Surrogate-model predictions for materials that may not exist

Calculations on C2/m BaBiO3(010) on I-42d CuGaS2(103) with ML-r2SCAN+rVV10 (remark: this method failed a lab check) yield a work of separation of 1.36 J/m².
With ML-r2SCAN+rVV10, we obtain for ThCl4(001) [I41/amd]/N(0001) [P63/mmc] (remark: this method failed a lab check) a work of separation of 0.15 J/m².
With ML-r2SCAN+rVV10, we obtain for CaF2(111) [Fm-3m]/Bi2Se3(0001) [R-3m] (remark: this method failed a lab check) a work of separation of 0.22 J/m².
With ML-r2SCAN+rVV10, we obtain for Pm-3m ScAl3(111) on I4/mmm Gd2BiO2(001) (remark: this method failed a lab check) a work of separation of 2.36 J/m².